Machine-learning estimates, not calculations

[estimated r2SCAN+rVV10] I4/mcm Ta2Si(101) on I-42m Cu2ZnGeSe4(101) (remark: this method failed a lab check: work of separation): work of separation = 2.43 J/m²
[estimated r2SCAN+rVV10] nickel germanide (101) (Pnma) on strontium fluoride (111) (Fm-3m) (remark: this method failed a lab check: work of separation): work of separation = 0.36 J/m²
[estimated r2SCAN+rVV10] Fe3Al2Si4 (001) (Cmcm) on platinum (111) (Fm-3m): work of separation = 4.76 J/m²
[estimated r2SCAN+rVV10] titanium aluminide (001) (P4/mmm) on sodium fluoride (100) (Fm-3m) (remark: this method failed a lab check: work of separation): work of separation = 0.39 J/m²